Surrogate-model predictions

ML-estimated DFT-HSE06 gives Zn-vacancy-assisted migration of Zn-site Zr in zinc-blende ZnTe (neutral charge state) a migration barrier of 1.52 eV.
ML-estimated DFT-HSE06 predicts that Zn-vacancy-assisted migration of Zn-site Ge in wurtzite ZnO (neutral charge state) has a migration barrier of 1.78 eV.
ML-predicted DFT-r2SCAN predicts that Se interstitial migration in zircon-type HfSiO4 (2- charge state) has a migration barrier of 0.64 eV.
ML-estimated DFT-HSE06 gives Ta interstitial migration in monoclinic ZrO2 (3+ charge state) a migration barrier of 2.43 eV.